ML-HSE gives the (10-11) surface plane of lithium niobium nitride (LiNbN2) (R-3m) (from the bulk band edges) a valence band maximum below the vacuum level of 5.2 eV.